AgMn₂AlTe₄ [No. 121], 300 K; ML-r2SCAN+rVV10; lattice thermal conductivity κ_pure of isotopically pure material 2.58 W/m-K
monolayer GeS on Sn(101); ML-r2SCAN+rVV10 with HSE06 band edges (remark: this method failed a lab check); φ_Bn 1.02 eV
amorphous Ge33Si15Se40Te12; ML-r2SCAN+D3 (remark: a learned potential made the glass); predicted electronic band gap ignoring tail states 1.46 eV
crystalline TiAlN2 on amorphous HfSiO4; ML-r²SCAN (remark: a learned potential made the glass; this method failed a lab check); EWF 3.70 eV
Co₂PbB₂ [No. 71]; ML-r²SCAN; predicted band gap 0.00 eV
glassy Fe₃₅Ta₂₃Ni₂₀P₂₂; ML-r²SCAN (remark: a learned potential made the glass); ΔE_f -0.27 eV/atom
B1 LiF (100)/rhombohedral BiFeO₃ (112̄0); ML-r2SCAN+rVV10 with HSE06 band edges; ΔE_v (LiF relative to BiFeO₃) -2.93 eV
Cd₂PbF₈ [No. 15], (110) surface; ML-r²SCAN; specific surface energy 0.41 J m⁻²
Ag2HgSiO2Se2 [C2]; ML-r2SCAN and r2SCAN+rVV10; static k value 15.3
Ga₀.₅Al₀.₅N/Al₀.₈₁₂₅In₀.₁₈₇₅N heterostructure, (0001) orientation, at the in-plane lattice constant of GaN; ML-HSE06 with spin–orbit coupling (remark: this method failed a lab check); ΔE_c (In₀.₁₈₇₅Al₀.₈₁₂₅N relative to Al₀.₅Ga₀.₅N) -0.28 eV
TeO2 [P212121], Br on Te's site, in the growth that favours it most; ML-r2SCAN with HSE06 band edges (remark: further charges may be stable); midgap formation energy 2.27 eV
Au2Si3Bi [C2/m]; ML-r²SCAN; plasma energy 3.75 eV
AgMg₂GaS₄ [No. 121], Sᵢ defect; ML-r2SCAN+rVV10 with HSE06 band edges (remark: further charges may be stable); charge-state transition level (+1/0) referenced to the VBM 0.53 eV
monoclinic HfO₂ (111̄)/α-SrTa₂O₆ (100) junction; ML-r2SCAN+rVV10 (remark: this method failed a lab check); work per unit area to separate the interface into two free surfaces 1.90 J m⁻²
KAgS [No. 63], V_K defect; ML-r2SCAN+rVV10 with HSE06 band edges (remark: further charges may be stable); charge-state transition level (0/-1) referenced to the VBM 0.54 eV
Si₆Te₂₂Se₇₂ glass; ML-r2SCAN+D3 (remark: a learned potential made the glass); formation energy E_f -0.01 eV/atom